rock salt-structured sodium fluoride (110) with a lead(111) overlayer
functional: ML-r2SCAN+rVV10 with HSE06 band edges
Schottky barrier to the conduction band: 3.46 eV

Bi4SnSe7 (P-3m1)
functional: ML-HSE06+D3
estimated band gap E_g: 0.61 eV